Output of a DFT surrogate.

Calculations on Cu2CdGeTe4(110) contacted by Ni3C(10-14) with ML-r2SCAN+rVV10 with HSE06 band edges (remark: this method failed a lab check) yield an electron Schottky barrier of 0.25 eV.
Calculations on a (100)-oriented surface of Ba2Ge3O8 [#12] with ML-r2SCAN yield an ionisation energy of 2.50 eV.
Calculations on KLi2CuP6 [#14] with ML-r2SCAN+rVV10 (remark: without LO-TO splitting) yield a maximum zone-center phonon frequency (no LO-TO splitting) of 494 1/cm.
With ML-r2SCAN+U and HSE06, we obtain for Ba7CaFe6F34 [#12] a high-frequency relative permittivity of 2.38.
With ML-HSE06, we obtain for SrPbS2 [#38] a predicted band gap of 1.83 eV.
Calculations on C9H3DyO6 [#95] with ML-r2SCAN+rVV10 yield an electron effective mass of 6.3 m_e.
Calculations on Ba3FeSbO7 [#107] with ML-r2SCAN and HSE06 yield a high-frequency relative permittivity of 4.14.
With ML-r2SCAN+rVV10 with HSE06 band edges, we obtain for the CsF(110)/NbBO4(110) heterojunction a band offset VBM(CsF) − VBM(NbBO4) of -0.14 eV.
Calculations on TiN(100) on cubic CuI(110) with ML-r2SCAN+rVV10 (remark: this method failed a lab check) yield an ideal work of separation (W_sep) of 0.49 J/m^2.
Calculations on amorphous Ga53Ta15Sb12Se20 (at.%) with ML-r2SCAN+rVV10 (remark: a learned potential made the glass) yield a Young's modulus of elasticity of 67 GPa.
Calculations on amorphous Te66Al34 oxynitride with 32% N with an ML model of a learned potential yield a density of 4.40 g/cm³.
With ML-HSE06, we obtain for a (10-14)-oriented surface of LiRuF6 [#148] (from the bulk band edges) an ionisation energy of 10.72 eV.
Calculations on amorphous As53Te5Se39S3 (at.%) with ML-r2SCAN+rVV10 (remark: a learned potential made the glass) yield a Young's modulus of elasticity of 16.9 GPa.
Calculations on the (001) surface of PaO(AlO3) [Pmma] with ML-r2SCAN+rVV10 yield a surface energy per unit area of 1.26 J/m^2.
With ML-r2SCAN, we obtain for amorphous ZnO–HfO2–MgO (47 mol% ZnO, 28 mol% HfO2, 25 mol% MgO) (remark: a learned potential made the glass) a static dielectric constant ε0 of 14.6.
Calculations on Hf8B3C3N2 [#160] with ML-r2SCAN yield a ΔEf of -1.22 eV atom⁻¹.
With ML-DD-RSH-CAM, we obtain for tin on the sodium site (SnNa) in Na4YPu3S8 [#166] (remark: further charges may be stable) a (+/0) CTL above the VBM of 2.55 eV.
Calculations on Ba3IrO5 [#9] with ML-PBEsol+U yield a static k value of 24.1.
With ML-r2SCAN+rVV10, we obtain for BaCuScSe3 [#11] a valence-band hole effective mass of 0.86 m_e.
Calculations on a Ti2Cu3 contact on AlN(000-1) with ML-r2SCAN yield an interfacial energy σ of 1.84 J/m^2.
Calculations on the neutral ruthenium vacancy (VRu) in Ru5Tl3 [#51] (ruthenium-rich environment) with ML-r2SCAN yield a formation energy of 0.09 eV.
With ML-r2SCAN, we obtain for a ZrNi2Si2 contact on Ge(110) an interfacial energy σ of 1.14 J/m^2.
With ML-r2SCAN, we obtain for amorphous Al2O3–SiO2–Y2O3 (49.2 mol% Al2O3, 36.1 mol% SiO2, 14.8 mol% Y2O3) (remark: a learned potential made the glass) an E_form of -3.21 eV atom⁻¹.
Calculations on Mo12CoGe3 [Pmmm] with ML-r2SCAN yield a predicted band gap of 0.00 eV.